Read every value below as a machine-learned estimate of what the stated method would give, not as a calculation or measurement. Some random noise has been added.

Surrogate HSE06 | the Mo_Ga substitutional defect immediately neighbouring substitutional O on the Sb site in GaSb | neutral complex binding energy | 1.22 eV
Surrogate r2SCAN | an extra Nb atom between lattice sites at the plane of contact between Ta2Si (CuAl2 type) and Si(001) (remark: an idealized interface) | interfacial segregation energy | -1.51 eV
Entry for the F_Mo substitutional defect immediately neighbouring one Si atom in place of a host Mo atom in monolayer MoTe2 (remark: all defects neutral): surrogate HSE06 defect-pair binding energy = 1.80 eV.
At the surrogate r2SCAN+rVV10 level, the work of separation after relaxation for B-ended VB2(0001) (aluminium diboride structure) covered first with N at a coverage of 1/3 ML and then with Ba(110) (remark: this method has passed no lab check, and failed one on pairs that react) is 2.31 J/m2.
In this work, the defect-defect binding energy for an extra Cr atom between lattice sites immediately neighbouring the Zn interstitial in GaP (remark: all defects neutral) at the surrogate HSE06 level is 1.0 eV.
Applied to Cr(110) on rock salt-type TaN(110) with B impurities at 7.3e14 cm⁻² between them (remark: not checked against measurements), surrogate r2SCAN gives the separation energy per unit area (after relaxation, impurity kept on the side that minimizes the energy) as 4.2 J/m².
The surrogate HSE06 data give the association energy (energy released on pairing, with all species neutral) for an empty O lattice site adjacent to the Sc_Ge substitutional defect in GeO2 (P3121) as 2.2 eV.
Our surrogate r2SCAN estimate of the best-site segregation energy (interface minus semiconductor interior) for Al at a site normally held by Ge sitting between the ZrMo2 (relaxed from COD 1522745) film and the Ge(111) surface (remark: an idealized interface) is about -1.41 eV.
In the surrogate r2SCAN description of an extra Zn atom between lattice sites at an interface site in the YNi/Si(001) stack (remark: an idealized interface), the minimum segregation energy (interface minus semiconductor interior, at the most favourable site) is -2.1 eV.
With the surrogate HSE06 functional, the incremental binding energy (separate cluster and interstitial minus the combined complex, all neutral) for an interstitial Li atom bound to the dopant-decorated vacancy S4V in silicon works out to 1.3 eV.
